Task: estimate the ML-r2SCAN result for the crystalline TaTc–a-SiO₂ interface (remark: a learned potential made the glass; this method failed a lab check).
Answer: effective work function 4.17 eV

Q: What does ML-r2SCAN give for trigonal rubidium sodium neptunium fluoride RbNaNpF₆ (P3̄1c, No. 163) (remark: without LO-TO splitting)?
A: The highest optical phonon frequency at Γ is 509 1/cm.

Q: What does ML-HSE06 give for Cs3RbNa2Ir2F12 (P-1)?
A: The predicted band-gap energy is 4.29 eV.

Task: estimate the ML-r2SCAN result for monoclinic lanthanum silver arsenide La₃Ag₄As₄ (C2/m, No. 12).
Answer: predicted band-gap energy 0.00 eV